Machine-learning estimates, not calculations

Crystal	Method	Work of separation [J/m2]
Pm-3m RuAl(100) on Fm-3m TaN(100)	ML-estimated r²SCAN+rVV10	6.27
Rb2SnCl6 (110)/RhF3 (10-14) stack	ML-estimated r²SCAN+rVV10	1.17
Na2S (111)/Sc2O2S (0001) stack	ML-estimated r²SCAN+rVV10	0.32
Pm-3n Nb3Sn(110) on Pm-3m PrMg(100)	ML-estimated r²SCAN+rVV10	2.83
MgAl2C2 (0001)/K2Te (110) stack	ML-estimated r²SCAN+rVV10	0.4